Properties predicted by machine learning (not calculations).

With an ML model of an optimally tuned hybrid with spin-orbit coupling, we obtain for Cd3Se2S [#9] a predicted energy gap of 2.01 eV.
With ML-DFT-HSE06, we obtain for Sc4Sn3TePbSe11 [#1] a predicted energy gap of 0.84 eV.
Calculations on Ac4Ge2SeO [#10] with ML-DFT-HSE06 yield a predicted energy gap of 0.00 eV.
Calculations on ordered YI1.5Cl1.5 [#6] with ML-DFT-HSE06 yield a predicted energy gap of 3.83 eV.
Calculations on ordered Cd0.5Hg0.5S [#160] with ML-DFT-HSE06 yield a predicted energy gap of 1.05 eV.
Calculations on lanthanum scandium gallium nitride (LaScGa2N4) [#36] with ML-GW (G₀W₀@r²SCAN) yield a predicted energy gap of 2.80 eV.
With ML-DFT-HSE06, we obtain for calcium nickel iridium oxide (Ca7NiIr2O12) [#71] a predicted energy gap of 0.60 eV.
Calculations on silver magnesium indium telluride (AgMg2InTe4) [#121] with ML-DD-RSH-CAM with spin-orbit coupling yield a predicted energy gap of 2.32 eV.
Calculations on ReTe2AuCl7 [#6] with ML-DFT-HSE06 yield a predicted energy gap of 1.68 eV.
Calculations on lithium copper neptunium sulfide (LiCuNpS3) [#63] with ML-DFT-HSE06 yield a predicted energy gap of 1.93 eV.
With ML-DFT-HSE06, we obtain for lithium samarium titanium sulfide (Li2SmTiS4) [#83] (remark: 4f levels left out) a predicted energy gap of 1.62 eV.
With ML-DFT-HSE06, we obtain for Zn2Sc3P3O14 [#215] a predicted energy gap of 5.80 eV.
With ML-DD-r²SCANH with spin-orbit coupling, we obtain for K3TlRuO2F4 [Cm] a predicted energy gap of 3.85 eV.
Calculations on lanthanum magnesium tin oxide (La6MgSn2O14) [#1] with ML-DFT-HSE06 yield a predicted energy gap of 4.85 eV.
With ML-DFT-HSE06, we obtain for C6H10CuN8O6 [#2] a predicted energy gap of 3.83 eV.
With ML-DFT-HSE06, we obtain for lanthanum indium germanide (La2InGe2) [#12] a predicted energy gap of 0.00 eV.
Calculations on magnesium nickel telluride (MgNi4Te5) [#4] with ML-HSEsol yield a predicted energy gap of 0.00 eV.
Calculations on Ag3InCl2F6 [C2/m] with ML-DFT-HSE06 yield a predicted energy gap of 0.00 eV.
Calculations on nickel hafnium oxide (Ni2HfO4) [#12] with ML-DFT-HSE06 yield a predicted energy gap of 4.01 eV.
With ML-DFT-HSE06, we obtain for C11H18EuI2N4O3 [#2] a predicted energy gap of 1.58 eV.
Calculations on PtFe2Zr6Tm2N8 [#123] with ML-DFT-HSE06 (remark: 4f levels left out) yield a predicted energy gap of 0.00 eV.
With ML-DFT-HSE06, we obtain for strontium titanium tin oxide (Sr4TiSn3O12) [#161] a predicted energy gap of 4.55 eV.
Calculations on silver aluminum titanium oxide (AgAlTi2O6) [#148] with ML-DFT-HSE06 yield a predicted energy gap of 3.76 eV.
Calculations on rubidium gold selenide (RbAuSe2) [#70] with ML-DFT-HSE06 yield a predicted energy gap of 1.60 eV.
With ML-DFT-HSE06, we obtain for Gd3Cs3Se4S8 [#11] a predicted energy gap of 1.95 eV.
Calculations on Ce4Sr2Br3N5 [#36] with ML-DFT-HSE06 yield a predicted energy gap of 0.65 eV.
Calculations on Ti2Nb2Tl4Ru3O20 [R3] with ML-DFT-HSE06 yield a predicted energy gap of 0.34 eV.
Calculations on Al3AsP2 [P3m1] with an ML model of an optimally tuned hybrid with spin-orbit coupling yield a predicted energy gap of 2.32 eV.
Calculations on rubidium yttrium indium oxide (Rb4Y3InO8) [#166] with ML-DFT-HSE06 yield a predicted energy gap of 4.15 eV.
Calculations on Sn2Zn3Ca2Sb2As4 [#12] with ML-DFT-HSE06 yield a predicted energy gap of 0.39 eV.
Calculations on SnSrSi3O9 [#188] with ML-DFT-HSE06 yield a predicted energy gap of 5.85 eV.
With ML-DFT-HSE06, we obtain for Mo3As2O12 [#60] a predicted energy gap of 3.90 eV.